Values estimated by a neural network for materials that may not exist (not calculations)

With ML-r2SCAN meta-GGA, we obtain for rhombohedral ordered K0.5Na0.5InS2 in R-3m an effective mass of a hole (m*h) of 1.35 m_e.

With ML-r2SCAN+rVV10, we obtain for KAgTeBr6 in P312 an effective mass of a hole (m*h) of 7.9 m_e.

With ML-r2SCAN+rVV10, we obtain for KLiHfCl6 in P-31c an effective mass of a hole (m*h) of 11.7 m_e.

With ML-r2SCAN meta-GGA, we obtain for monoclinic ordered K0.5Na0.5CuF3 in P2/c an effective mass of a hole (m*h) of 12.5 m_e.

Calculations on rhombohedral ordered Cs0.125Rb0.375K0.5Br in R-3m with ML-r2SCAN+rVV10 yield an effective mass of a hole (m*h) of 3.7 m_e.

Calculations on triclinic C26H30Cl8O6Se2 in P-1 with ML-r2SCAN+rVV10 yield an effective mass of a hole (m*h) of 8.4 m_e.

With ML-r2SCAN meta-GGA, we obtain for orthorhombic Zn2LaCu2TaO8 in P212121 an effective mass of a hole (m*h) of 4.8 m_e.

With ML-r2SCAN+rVV10, we obtain for CsHg2I5 in P21/m an effective mass of a hole (m*h) of 1.41 m_e.

With ML-r2SCAN meta-GGA, we obtain for orthorhombic KSrVO4 in P212121 an effective mass of a hole (m*h) of 6.4 m_e.

With ML-r2SCAN meta-GGA, we obtain for monoclinic Rb2Lu4Cu4S9 in C2/m an effective mass of a hole (m*h) of 1.01 m_e.

Calculations on rhombohedral C6H2Br3I in R3m with ML-r2SCAN+rVV10 yield an effective mass of a hole (m*h) of 3.4 m_e.

Calculations on tetragonal ScMnGa2H11 in I41/acd with ML-r2SCAN meta-GGA yield an effective mass of a hole (m*h) of 5.4 m_e.